This document contains no calculations or measurements, only machine-learned estimates of what each named method would give. Some random noise has been added.

Applied to an interface holding 2/3 ML of N between Co(0001) and LiF(001) (rock salt structure) (remark: this method failed a lab check: a work of adhesion's change between two substrates), estimated r2SCAN+rVV10 gives the relaxed adhesion energy (work per area to split the interface, minimized over which surface keeps the impurity) as 0.4 J m-2.
Result for the Cd(0001)/B-terminated Ta2B(001) (CuAl2 structure) boundary decorated with Cl at an areal density of 11.0 nm^-2 (remark: not checked against measurements), estimated DFT-r2SCAN level, relaxed film-substrate work of separation: 0.4 J m-2.
This section concerns Pt(001) on LiTaO3(10-10) (lithium niobate structure) with 0.53 ML of F between them (remark: not checked against measurements), whose relaxed work of separation in estimated DFT-r2SCAN is 1.0 J m-2.
Here the work of separation for the interface between Nb(110) and MoO2(010) (tugarinovite structure) containing 0.20 ML of S (remark: not checked against measurements) is given by estimated DFT-r2SCAN as 1.6 J m-2.
The value we adopt for the estimated DFT-r2SCAN relaxed separation work (lower of the values for leaving the impurity on the film or on the substrate) of a film of Ta(110) on ZrO2(101) (tetragonal zirconia structure) with Zr at 0.56 monolayer coverage at the interface (remark: not checked against measurements) is about 1.8 J m-2.
Our estimated DFT-r2SCAN estimate of the relaxed work of adhesion for the Au(111)/VB(101) (CrB structure) interface after the addition of P at a dose of 1.2e15 cm^-2 (remark: not checked against measurements) is 0.5 J m-2.
